A fitted model's guesses (not first-principles results).

Calculations on a CsCu(SO4)2(30-2) slab (P-1) with ML-r²SCAN+rVV10 yield an IP of 7.77 eV.
Calculations on a GdYH2O2(001) slab (P-4m2) with ML-DFT-r2SCAN yield an IP of 5.77 eV.
Calculations on a CsMoReO7(010) slab (Cmc21) with ML-r²SCAN+U+rVV10 yield an IP of 6.35 eV.
Calculations on a ZnAl2GeN4(010) slab (Pc) with ML-DFT-r2SCAN yield an IP of 5.60 eV.
Calculations on a LiPrGe2O6(110) slab (C2/c) with ML-DFT-r2SCAN (remark: 4f levels left out) yield an IP of 7.10 eV.
Calculations on the (110) surface of Ba3Sc2Si3Se12 (Ia-3d) with ML-DFT-r2SCAN yield an IP of 5.08 eV.
With ML-DFT-r2SCAN, we obtain for the (103) surface of BaSe3 (P-421m) an IP of 4.83 eV.
With ML-r²SCAN+rVV10, we obtain for a Zn4SeS3(010) slab (Pmn21) an IP of 6.21 eV.